{"formula": "Ag4Au5Ga2", "sg": "Pbam, No. 55", "case": "(041) slab", "xc": "ML-RPBE", "E_ads(H) from RPBE [eV]": 0.21}
{"formula": "amorphous As17Te65Se18", "xc": "ML-r2SCAN+D3", "remark": "a learned potential made the glass", "formation energy E_f [eV per atom]": 0.09}
{"formula": "Mg2(BS3)F", "sg": "Pnma, No. 62", "case": "missing fluorine atom (v_{F})", "xc": "ML-r2SCAN with HSE06 band edges", "remark": "further charges may be stable", "(+/0) defect level above the top of the valence band [eV]": 2.90}
{"formula": "La10Se19", "sg": "P42/n, No. 86", "case": "fluorine at the selenium position (F_{Se}), at the chemical potential limit most favorable to the defect", "xc": "ML-r2SCAN+rVV10 with HSE06 band edges", "remark": "further charges may be stable", "formation energy (EF = Eg/2) [eV]": 1.13}
{"formula": "MgCoAl5", "sg": "P4/mmm, No. 123", "xc": "ML-r2SCAN", "bare plasma frequency ωpl [eV]": 5.29}
{"formula": "NbV10Fe8Mo", "sg": "P4/mmm, No. 123", "xc": "ML-r2SCAN", "bulk elastic modulus [GPa]": 137}
{"formula": "Ca3SiO (100) (Pnma) grown on MoN (10-10) (P63mc)", "xc": "ML-r2SCAN+rVV10", "remark": "this method failed a lab check", "ideal work of separation [J/m2]": 1.78}
{"formula": "indium tantalate", "sg": "Pnc2, No. 30", "xc": "ML-r2SCAN", "remark": "without LO-TO splitting", "highest phonon wavenumber at q = 0 (without LO–TO splitting) [cm-1]": 833}
{"formula": "In2MoO6", "sg": "P321", "xc": "ML-r2SCANh", "remark": "without LO-TO splitting", "highest phonon wavenumber at q = 0 (without LO–TO splitting) [cm-1]": 834}
{"formula": "Y (0001)/SiC (11−20) (4H type)", "xc": "ML-r2SCAN+rVV10", "remark": "this method failed a lab check", "ideal work of separation [J/m2]": 3.42}
{"formula": "Ca2InRh3O8", "sg": "R3m", "xc": "ML-r2SCAN", "electronic dielectric permittivity εel (r2SCAN meta-GGA)": 6.00}
{"formula": "CoGeSi4", "sg": "Fm-3m, No. 225", "xc": "ML-r2SCAN", "bare plasma frequency ωpl [eV]": 5.21}
{"formula": "amorphous zinc gallium indium oxide (Ga/(Zn+Ga+In) = 0.28, In/(Zn+Ga+In) = 0.21)", "xc": "ML-r2SCAN+rVV10", "remark": "a learned potential made the glass", "mass per unit volume [g/cc]": 5.77}
{"formula": "amorphous Nb0.6Sc0.4O1.8P0.2 on AlGaAs2", "xc": "ML-r2SCAN with hybrid band edges", "remark": "a learned potential made the glass; this method failed a lab check", "conduction band offset (Nb0.6Sc0.4O1.8P0.2 relative to AlGaAs2) [eV]": 0.28}
{"formula": "Cr22FeGe2B14", "sg": "P2, No. 3", "case": "(11-1) slab", "xc": "ML-RPBE", "adsorption energy of CO calculated with the RPBE functional [eV]": -1.89}
{"formula": "amorphous Si0.9Sc0.1Ox", "xc": "an ML model of a learned potential", "density (d) [g/cc]": 2.27}